formula; symmetry; theory; hole Fröhlich coupling constant
Pb3Sb2O8; C2; ML-r²SCAN; 4.9
Li6YSb3; R-3m; ML-r2SCAN+rVV10 and r2SCAN; 0.63
Ba3SrMg4F16; Cm; ML-r²SCAN; 22.8
Cu4BeZnSn2S8; P-42m; ML-r²SCAN; 0.43
Na2CuNbS4; P-42m; ML-r2SCAN+rVV10 and r2SCAN; 2.00
Ba2As2O7; Pnma; ML-r²SCAN; 11.4
ZnAlO(BO3); P1; ML-r²SCAN; 7.7
YIn(AsO4)2; I-4m2; ML-r²SCAN; 5.5
Ag2In2Te3S; C2; ML-r2SCAN+rVV10 and r2SCAN; 0.40
Cs2La4Sn2TeO11; P3; ML-r²SCAN; 7.5
Ac3SbO3; C2/m; ML-r²SCAN; 1.74
Tl3YSc2Se6; P-1; ML-r2SCAN+rVV10 and r2SCAN; 1.11